Neural-network predictions for real and hypothetical materials.

ML-r²SCAN+rVV10 with HSE06 band edges predicts that Zr(0001) on a rutile-type TiO<sub>2</sub>(110) substrate has an electron injection barrier of 0.30 eV. ML-r²SCAN+rVV10 with HSE06 band edges predicts that Rh(001) on ZnWO4(010) (wolframite structure) has an electron injection barrier of 0.82 eV. ML-r²SCAN+rVV10 with HSE06 band edges gives Au(111) on a rutile-type GeO<sub>2</sub>(101) substrate an electron injection barrier of 0.58 eV. ML-r²SCAN+rVV10 with HSE06 band edges predicts that Sn(100) on a Li<sub>2</sub>O(111) substrate has an electron injection barrier of 5.09 eV. ML-r²SCAN+rVV10 with HSE06 band edges gives Au(111) on a SrMoO<sub>4</sub>(112) substrate an electron injection barrier of 1.89 eV. ML-r²SCAN+rVV10 with HSE06 band edges predicts that Fe(110) on a LiF(110) substrate has an electron injection barrier of 5.52 eV. ML-r²SCAN+rVV10 with HSE06 band edges predicts that Tl(0001) on CaZrO3(001) (orthorhombic perovskite structure) has an electron injection barrier of 1.81 eV. ML-r²SCAN+rVV10 with HSE06 band edges predicts that Hf(0001) on TiO2-ended SrTiO3(001) (cubic perovskite structure) has an electron injection barrier of -0.01 eV.